ML estimates for materials that may not exist (not calculations):

ML-r2SCAN and r2SCAN+rVV10 run on Cd4S3 (space group Pnnm) finished: highest polar longitudinal optical phonon frequency = 312 1/cm